Surrogate-model predictions

When TbHg(100) [Pm-3m] on a Mo(110) [Im-3m] substrate is calculated with surrogate r2SCAN+rVV10, the work of separation is 3.39 J m⁻². We ran surrogate r2SCAN+rVV10 on Zr2InN(10-10) [P63/mmc] on a PdCoO2(01-12) [R-3m] substrate and found that its work of separation is 2.25 J m⁻². When P4/mcc TaTe4(100) on Pn-3m Ag2O(110) is calculated with surrogate r2SCAN+rVV10 (remark: this method failed a lab check: work of separation), the work of separation is 1.03 J m⁻². We ran surrogate r2SCAN+rVV10 on Gd2BiO2(001) [I4/mmm] on a W(111) [Im-3m] substrate and found that its work of separation is 3.3 J m⁻². We ran surrogate r2SCAN+rVV10 on HoMg(110) [Pm-3m] on a Cu2O(110) [Pn-3m] substrate (remark: this method failed a lab check: work of separation) and found that its work of separation is 3.28 J m⁻². When the Y-terminated YB2(11−21)–Au(001) interface is calculated with surrogate r2SCAN+rVV10 (remark: this method has passed no lab check, and failed one on pairs that react), the work of separation is 2.97 J m⁻². We ran surrogate r2SCAN+rVV10 on CsCuO(010) [Cmcm] on a Ho2O2Se(01-11) [P-3m1] substrate and found that its work of separation is 0.45 J m⁻². We ran surrogate r2SCAN+rVV10 on PrCd(111) [Pm-3m] on a K(110) [Im-3m] substrate and found that its work of separation is 0.74 J m⁻². When Na(100) [Im-3m] on a Fe(111) [Im-3m] substrate is calculated with surrogate r2SCAN+rVV10, the work of separation is 1.23 J m⁻². When Ta3AlC2(0001) [P63/mmc] on a Ti2AlN(0001) [P63/mmc] substrate is calculated with surrogate r2SCAN+rVV10, the work of separation is 6.26 J m⁻². We ran surrogate r2SCAN+rVV10 on Rh(100) [Fm-3m] on a Ti3AlC(111) [Pm-3m] substrate and found that its work of separation is 6.07 J m⁻². When Nb21S8(100) [I4/m] on a SmRh(100) [Pm-3m] substrate is calculated with surrogate r2SCAN+rVV10, the work of separation is 3.66 J m⁻². We ran surrogate r2SCAN+rVV10 on ThN(100) [Fm-3m] on an Os(10-11) [P63/mmc] substrate and found that its work of separation is 3.44 J m⁻². When P63/mmc AuSn(10-10) on Pm-3m SrHg(100) is calculated with surrogate r2SCAN+rVV10, the work of separation is 1.8 J m⁻². We ran surrogate r2SCAN+rVV10 on Rh(111) [Fm-3m] on a CuAl(001) [C2/m] substrate and found that its work of separation is 4.31 J m⁻². We ran surrogate r2SCAN+rVV10 on Im-3m Fe(100) on F-43m CdS(100) (remark: this method failed a lab check: work of separation) and found that its work of separation is 1.94 J m⁻². We ran surrogate r2SCAN+rVV10 on Co2FeSi(110) [Fm-3m] on an InPO4(112) [Cmcm] substrate (remark: this method failed a lab check: work of separation) and found that its work of separation is 1.35 J m⁻². We ran surrogate r2SCAN+rVV10 on MnPd(110) [P4/mmm] on an YH2(110) [Fm-3m] substrate and found that its work of separation is 2.14 J m⁻². When Ni(110) [Fm-3m] on an InTaO4(110) [P2/c] substrate is calculated with surrogate r2SCAN+rVV10 (remark: this method failed a lab check: work of separation), the work of separation is 1.57 J m⁻². When NaHF2(01-12) [R-3m] on a ThO2(111) [Fm-3m] substrate is calculated with surrogate r2SCAN+rVV10, the work of separation is 0.63 J m⁻². When the TiAl-terminated Ti3AlC(111)–NiAl(110) interface is calculated with surrogate r2SCAN+rVV10 (remark: this method has passed no lab check, and failed one on pairs that react), the work of separation is 3.65 J m⁻². We ran surrogate r2SCAN+rVV10 on PtSe2(0001) [P-3m1] on a CoSn2(100) [I4/mcm] substrate and found that its work of separation is 0.62 J m⁻². We ran surrogate r2SCAN+rVV10 on CaPtO3(010) [Cmcm] on an Ag5SbS4(010) [Cmc21] substrate and found that its work of separation is 1.02 J m⁻². When V(110) on InTaO4(010) (wolframite structure) is calculated with surrogate r2SCAN+rVV10 (remark: this method failed a lab check: a work of adhesion's change between two substrates), the work of separation is 3.17 J m⁻².